Estimates for ideal, clean interfaces

| Formula | Method | Remark | Work of separation [J/m²] |
|---|---|---|---|
| Ir4Si5(001)/CaAgP(10-10) | ML-predicted r2SCAN+rVV10 | this method failed a lab check: work of separation | 2.2 |
| AuSn(0001)/CaZn2As2(10-11) | ML-predicted r2SCAN+rVV10 | this method failed a lab check: work of separation | 1.3 |
| P-421m BaS3(101) on F-43m InP(111)A | ML-predicted r2SCAN+rVV10 | - | 0.5 |
| Fm-3m PbS(110) on P-4m2 InGaAs2(112) [zincblende (110)] | ML-predicted r2SCAN+rVV10 | - | 0.9 |
| LiZnP(110)/CuInSe2(110) | ML-predicted r2SCAN+rVV10 | - | 1.3 |
| TaN(10-11) [P-6m2]/KTbS2(10-14) | ML-predicted r2SCAN+rVV10 | this method failed a lab check: work of separation | 2 |
| Pm-3m BaSnO3(110) on R3m InGaZnO4(11-20) | ML-predicted r2SCAN+rVV10 | - | 1.5 |
| InSe(0001) [P6_3/mmc]/InS(010) | ML-predicted r2SCAN+rVV10 | - | 0.2 |
| TiAlN2(001) [rock salt (100)]/YPt3(110) | ML-predicted r2SCAN+rVV10 | - | 3.4 |
| Ibam Ti6Ge5(110) on P6/mmm NbAu2(10-10) | ML-predicted r2SCAN+rVV10 | - | 3.9 |
| SrRuO3(100)/ScAl3(110) | ML-predicted r2SCAN+rVV10 | - | 3.3 |
| film of Na(110) on quartz-structured GeO2(0001) | ML-predicted r2SCAN+rVV10 | this method failed a lab check: a work of adhesion's change between two substrates | 0.8 |
| LiZn(111)/tetragonal GeO2(100) | ML-predicted r2SCAN+rVV10 | this method failed a lab check: work of separation | 1.2 |
| CaTiO3(010)/BaCO3(101) | ML-predicted r2SCAN+rVV10 | - | 1 |
| Al(111)/Lu(10-11) | ML-predicted r2SCAN+rVV10 | - | 2.6 |
| V2C(110)/ScAlO3(001) | ML-predicted r2SCAN+rVV10 | this method failed a lab check: work of separation | 2.6 |